compound & space group & theory & shear-wave speed c$_s$ [km/s] \\
\hline
AuZr2Mn2 & P4/mbm & ML-r2SCAN & 2.36 \\